# Surrogate-model predictions for known or invented materials (not first-principles results)

ML-r2SCAN+rVV10 run on Al (111) (Fm3̄m)/NiAl (110) (Pm3̄m) stack (remark: this method failed a lab check) finished: work of separation = 2.57 J/m^2
ML-r2SCAN run on MgAg₂SiTe₂O₂ [No. 2] (remark: without LO-TO splitting) finished: highest Γ-point phonon frequency = 942 cm-1
ML-r2SCAN run on SnCuTb₃S₇ [No. 173], (101̄0) surface (remark: 4f levels left out) finished: ionization energy = 5.82 eV
ML-DD-RSH-CAM run on VCa₃N₃ [No. 63], Hᵢ center (remark: further charges may be stable) finished: (+/0) level relative to the valence band maximum = 0.92 eV
ML-HSE06 run on Y₂BaTe₄ [No. 62], K(Ba) center (remark: further charges may be stable) finished: (+/0) level relative to the valence band maximum = 0.01 eV
ML-r2SCAN+rVV10 run on Tc₂SeO₃ [No. 148] finished: incompressibility = 74 GPa
ML-r2SCAN+rVV10 run on NaH23C25N8O10 [C2/c] finished: incompressibility = 18.0 GPa
ML-r2SCAN+rVV10 run on NaBr (110) (Fm3̄m)/CoGa (110) (Pm3̄m) stack (remark: this method failed a lab check) finished: work of separation = 0.59 J/m^2
ML-r2SCAN run on Ni3Ru on amorphous HfO2 with 4.5 O/nm² between them (remark: a learned potential made the glass) finished: unrelaxed interfacial separation energy per unit area = 2.50 J/m^2
ML-r2SCAN+rVV10 run on Tl₁₆Si₇RuTe₁₆ [No. 1] finished: heat of formation = -0.20 eV per atom
ML-r2SCAN with HSE06 band edges run on AuGa on Si(110) (remark: this method failed a lab check) finished: n-type Schottky barrier = 0.73 eV
ML-r2SCAN run on Sb in Co at 600 K finished: free energy change per solute atom on segregation from the bulk to grain boundaries = -0.68 eV
ML-HSE06 run on amorphous germanium-arsenic-selenium (15 at.% Ge, 39 at.% As and 46 at.% Se) (remark: a learned potential made the glass) finished: estimated band gap (tail states excluded) = 2.03 eV
ML-r2SCAN run on In [No. 191], manganese dissolved at low concentration finished: dissolution energy from the elemental solute = 0.49 eV
ML-r2SCAN run on Pt₂Cu₇Y₃ [No. 166] finished: estimated band gap Eg = 0.00 eV
ML-r2SCAN run on ZnMn₄Hf₂ [No. 71] finished: shear modulus G = 71 GPa